Machine-learning estimates, not calculations

Calculations on I4/mcm Zr2Si(001) on P21/m Ta2Se3(10-1) with estimated r2SCAN+rVV10 yield a work of separation of 2.13 J m-2.
With estimated r2SCAN+rVV10, we obtain for the D03 Fe3Al(100)/cubic Ba2MgWO6(100) interface (remark: this method failed a lab check: work of separation) a work of separation of 3.15 J m-2.
Calculations on Cmcm CrB(010) on Pm-3m ThTe(111) with estimated r2SCAN+rVV10 yield a work of separation of 2.68 J m-2.
With estimated r2SCAN+rVV10, we obtain for Rh(001) on B-ended W2B(001) (CuAl2 structure) (remark: this method has passed no lab check, and failed one on pairs that react) a work of separation of 5.36 J m-2.
With estimated r2SCAN+rVV10, we obtain for the hexagonal Sc5Si3(10-10)/B27-TiB(101) interface a work of separation of 4.27 J m-2.
With estimated r2SCAN+rVV10, we obtain for the tetragonal HfH2(101)/MAX-phase Zr2InN(10-10) interface a work of separation of 1.37 J m-2.
Calculations on P21/m Pt6Si5(001) on Pa-3 ZnSe2(110) with estimated r2SCAN+rVV10 (remark: this method failed a lab check: work of separation) yield a work of separation of 1.44 J m-2.
Calculations on the CsCl-type LiTl(100)/4H SiC(10-10) interface with estimated r2SCAN+rVV10 (remark: this method failed a lab check: work of separation) yield a work of separation of 2.22 J m-2.
Calculations on the cubic Ba3SnO(110)/cubic Fe4N(100) interface with estimated r2SCAN+rVV10 yield a work of separation of 1.42 J m-2.
With estimated r2SCAN+rVV10, we obtain for P4/nmm BiOCl(001) on Fm-3m RbBr(100) a work of separation of 0.17 J m-2.
Calculations on the tetragonal SnF4(001)/tetragonal Cu2CdSnS4(001) interface with estimated r2SCAN+rVV10 yield a work of separation of 0.35 J m-2.
Calculations on the orthorhombic Bi2SiO5(100)/rock-salt LuN(100) interface with estimated r2SCAN+rVV10 yield a work of separation of 1.72 J m-2.